CuAu(101) on ZrO2(110) (polar orthorhombic hafnia structure) by ML-r2SCAN+rVV10 with HSE06 band edges -> Schottky barrier to the conduction band 2.5 eV
Ba2HgGeTeNi3 [Cm] by ML-r2SCAN meta-GGA -> formation energy from the elements -0.6 eV atom⁻¹
CaBa/a-SiO2 interface by ML-r2SCAN meta-GGA (remark: a learned potential made the glass) -> work of separation with slabs frozen at the interface geometry 3.2 J/m²
SnAl2O4 [P21] by ML-r2SCAN meta-GGA -> G-modulus 37 GPa
lanthanum silicon aluminum oxide glass (Si/(La+Si+Al) = 0.28, Al/(La+Si+Al) = 0.25) by ML-r2SCAN meta-GGA (remark: a learned potential made the glass) -> estimated bandgap with tail states 4.4 eV
orthorhombic Bi2SiO5 [Cmc21], Sn_Bi, Δμ at the growth limit of lowest defect ΔH_f by ML-r2SCAN with HSE06 band edges (remark: further charges may be stable) -> ΔH_f (E_F = E_VBM + E_g/2) 1.7 eV
MgAu2Al [P63/mmc] by ML-r2SCAN meta-GGA -> unscreened plasma frequency 6.5 eV
Li(110) on LiAlO2(100) (γ-LiAlO2 type) by ML-r2SCAN+rVV10 with HSE06 band edges -> Schottky barrier to the conduction band 1.0 eV
Mg5In2Ga [I4/mcm], (321) facet by ML-r2SCAN meta-GGA -> specific surface energy 0.6 J/m²
CoCu2GeAs3 [P4mm], (104) facet by ML-r2SCAN+rVV10 -> specific surface energy 0.9 J/m²
tetragonal ZrS(001)/cubic CdS(110) interface by ML-r2SCAN+rVV10 with HSE06 band edges (remark: this method failed a lab check) -> Schottky barrier to the conduction band -0.1 eV
CaCdTi2Se6 [Pm] by ML-r2SCANh -> estimated bandgap energy 0.6 eV